compound  symmetry  theory  plasma frequency ω$_p$ [eV]
Sb$_3$Te  Pmmn, orthorhombic  ML-r²SCAN+rVV10  7.88
SrCa2Al2In2  R-3m  ML-DFT-r2SCAN  2.23
Y7HfIn16Co8Bi8  Cm  ML-r²SCAN+rVV10  1.74
intermetallic Zr$_2$Rh$_2$Au  P4/mbm, tetragonal  ML-DFT-r2SCAN  3.89
intermetallic LaAuBi$_2$  I4/mmm, tetragonal  ML-r²SCAN+rVV10  4.26
BaPdAgSb2  P4/nmm  ML-DFT-r2SCAN  3.93
Mg3IrAl3Ge2  P-62m  ML-DFT-r2SCAN  4.89
Nb3WCr4  P4/mmm  ML-DFT-r2SCAN  5.94